Approximate values: calculated results with some random noise added.

For the interfacial segregation energy relative to bulk InP for Te in place of As or P at the interface of In0.5Al0.5As on InP(001) (1.43×10¹⁴ per cm²), the approximate DFT (r2SCAN) value is 0.0 eV.
Entry for AlN on GaN(0001) with F incorporated interstitially at the interface (2D concentration of 2.85×10¹⁴ atoms per cm²): approximate hybrid DFT (HSE06) interfacial segregation energy relative to bulk GaN = -0.47 eV.
Result for the Si0.5Ge0.5/Ge(001) heterojunction with an interfacial Ge or Si atom replaced by Se (2D concentration of 1.55×10¹⁴ atoms per cm²) (remark: the alloy is an ordered stand-in), approximate DFT (r2SCAN) level, interfacial segregation energy relative to bulk Si0.5Ge0.5: 0.1 eV.
Approximate DFT (r2SCAN) puts the interfacial segregation energy relative to bulk In0.25Ga0.75As for the Bi-on-As substitutional defect at the interface of In0.25Ga0.75As on (001)-oriented GaAs (2D concentration of 0.78×10¹⁴ atoms per cm²) at about -0.1 eV.
Method: approximate hybrid DFT (HSE06); property: interfacial segregation energy relative to bulk Si0.5Ge0.5; structure: interstitial Na at the Si0.5Ge0.5/Si(001) interface (2D concentration of 1.69×10¹⁴ atoms per cm²) (remark: the alloy is an ordered stand-in); value: about 0.01 eV.
Q: What is the approximate hybrid DFT (HSE06) interfacial segregation energy relative to bulk Si0.5Ge0.5 for Bi in place of Ge or Si at the interface of Si0.5Ge0.5 on Ge(001) (1.55×10¹⁴ per cm²) (remark: the alloy is an ordered stand-in)? A: about 0.04 eV.
What does approximate DFT (r2SCAN) give for the dopant segregation energy (interface minus Ge bulk) of the Si0.5Ge0.5/Ge(001) heterojunction with an interfacial Ge or Si atom replaced by Te (2D concentration of 0.78×10¹⁴ atoms per cm²) (remark: the alloy is an ordered stand-in)? about -0.18 eV.
For the interfacial segregation energy relative to bulk GaN of the As-on-N substitutional defect at the interface of Al0.25Ga0.75N on (0001)-oriented GaN (2D concentration of 2.85×10¹⁴ atoms per cm²), approximate DFT (r2SCAN) yields -0.08 eV.
Our approximate DFT (r2SCAN) estimate of the interfacial segregation energy relative to bulk GaN for the Bi-on-N substitutional defect at the interface of AlN on (0001)-oriented GaN (2D concentration of 0.71×10¹⁴ atoms per cm²) is -0.03 eV.
The entry for the S-on-As or S-on-P substitutional defect at the interface of In0.5Ga0.5As on (001) InP (2D concentration of 0.72×10¹⁴ atoms per cm²) records the approximate DFT (r2SCAN) interfacial segregation energy relative to bulk In0.5Ga0.5As as about -0.09 eV.
Result for Mg replacing Ge or Si at the interface between Ge and the Si(110) substrate (2D concentration of 0.8×10¹⁴ atoms per cm²), approximate DFT (r2SCAN) level, dopant segregation energy (interface minus Si bulk): -0.96 eV.
Entry for Te in place of As or P at the interface of In0.5Ga0.5As on InP(001) (1.43×10¹⁴ per cm²): approximate DFT (r2SCAN) interfacial segregation energy relative to bulk InP = -0.16 eV.
The dopant segregation energy (interface minus Si bulk) that approximate DFT (r2SCAN) assigns to Zn substituting for Si at the interface between GaP and the Si(001) substrate (2D concentration of 1.69×10¹⁴ atoms per cm²) is -0.8 eV.
Approximate DFT (r2SCAN) | substitutional Sb on Ge or Si sites at the Si0.5Ge0.5/Si(110) interface (2D concentration of 1.19×10¹⁴ atoms per cm²) (remark: the alloy is an ordered stand-in) | dopant segregation energy (interface minus Si bulk) | 0.1 eV
Checked the approximate hybrid DFT (HSE06) dopant segregation energy (interface minus Ge bulk) for the Ge/Si(111) heterojunction with Cl incorporated interstitially at the interface (2D concentration of 1.95×10¹⁴ atoms per cm²) (remark: another sort of site lies lower) and got 0.0 eV.
With the approximate DFT (r2SCAN) functional, the interfacial segregation energy relative to bulk In0.5Ga0.5As for In0.5Ga0.5As on InP(001) with Cl incorporated interstitially at the interface (2D concentration of 1.43×10¹⁴ atoms per cm²) (remark: a nearly equal site gives another shift) works out to about 0.19 eV.
